Estimates, from a fitted model

For each compound: ML-estimated static dielectric constant ε_s; ML-estimated formation enthalpy [eV/atom]
LaTiMn4B3O12 | 16.6, -2.69
Ca3.8Ba0.2GdAl3O10 | 12.6, -3.47
SeF4 | 7.0, -1.68
PbSi0.08Ge0.92O3 | 22.6, -1.68
Sr5Ta1.9Nb2.1O15 | 35.6, -3.28
LiCdNO3 (P-6) | 8.3, -1.05
PbSn0.36Ti0.64O3 | 592, -2.19
NaCr4O8 | 13.5, -2.20
Er4Te2S3O7 | 13.7, -2.53
Pb2P2H10CCl2O11 | 13.5, -1.37
Cd2SO4 | 9.6, -1.48
MnIrO3 | 14.8, -1.38
Fe2Se3O12 | 9.6, -1.01
Tb0.55Gd1.45Zr2O7 | 35.7, -3.80
Ti3Bi2O9 | 87, -2.57
BaSr(SO4)2 (I4_1/a) | 9.9, -2.52